Surrogate-model predictions

Within estimated HSE06, the $\mathrm{Sb_{In}}$–$\mathrm{K_{i}}$ center in CuAu-type In$_{0.5}$Ga$_{0.5}$As (ordered mixed crystal) (remark: shallow levels aren't counted) is found to have a (3+/+) transition level above the valence band of 0.44 eV.

Within estimated HSE06, Mg on Ga's site next to Re on In's site in InGaZnO4 (space group P2/m) (an ordered alloy) (remark: shallow levels aren't counted) is found to have a (+/0) donor level above the valence band of 2.45 eV.

Within ML-predicted HSE06, the $\mathrm{Te_{O}}$–$\mathrm{V_{Al}}$ center in theta-Al$_{2}$O$_{3}$ (space group C2/m, monoclinic) (remark: shallow levels aren't counted) is found to have a (0/−) acceptor level above the valence band of 2.57 eV.

Within ML-estimated HSE06, the $\mathrm{B_{C}}$–$\mathrm{Mg_{Si}}$ center in 4H-SiC (space group P6$_{3}$mc, hexagonal) (remark: shallow levels aren't counted) is found to have a (0/−) acceptor level above the valence band of 0.86 eV.

Within ML-HSE06, Ba on Hf's site next to interstitial N in monoclinic HfO2 (space group P21/c) (remark: shallow levels aren't counted) is found to have a (0/−) acceptor level above the valence band of 2.4 eV.

Within ML-predicted HSE06, the $\mathrm{Si_{N}}$–$\mathrm{Y_{Al}}$ center in w-AlN (remark: shallow levels aren't counted) is found to have a (2+/+) double donor level above the valence band of 1.57 eV.

The $\mathrm{Ge_{Ga}}$–$\mathrm{Hf_{Ga}}$ center in wurtzite GaN was studied in estimated HSE06 (remark: shallow levels aren't counted), where its (2+/0) transition level above the valence band equals 3.19 eV.

The $\mathrm{Zn_{Zr}}$–$\mathrm{Be_{i}}$ center in m-ZrO$_{2}$ was studied in ML-estimated HSE06 (remark: shallow levels aren't counted), where its (3+/2+) triple donor level above the valence band equals 0.01 eV.

Within ML-predicted HSE06, Al on B's site next to Zn on B's site in h-BN (space group P63/mmc) (remark: shallow levels aren't counted) is found to have a (0/−) acceptor level above the valence band of 1.88 eV.

Within ML-estimated HSE06, the $\mathrm{Y_{Si}}$–$\mathrm{V_{N}}$ center in beta-Si$_{3}$N$_{4}$ (space group P6$_{3}$/m, hexagonal) (remark: shallow levels aren't counted) is found to have a (2−/3−) triple acceptor level above the valence band of 5.76 eV.

The $\mathrm{B_{La}}$–$\mathrm{B_{La}}$ center in hexagonal La$_{2}$O$_{3}$ (space group P$\bar{3}$m1, trigonal) was studied in ML-predicted HSE06 (remark: shallow levels aren't counted), where its (2−/4−) transition level above the valence band equals 4.74 eV.

Na on Ti's site next to interstitial Ti in anatase TiO2 (space group I41/amd) was studied in estimated HSE06 (remark: shallow levels aren't counted), where its (+/0) donor level above the valence band equals 3.56 eV.